Surrogate-model predictions

{"formula": "ilmenite-type CaSnO3(10-14) grown on Bi2GeO5(110)", "xc": "surrogate r²SCAN+rVV10", "separation work [J m⁻²]": 1.41}
{"formula": "CoB(001) grown on Ta2N(0001)", "xc": "surrogate r²SCAN+rVV10", "separation work [J m⁻²]": 6.89}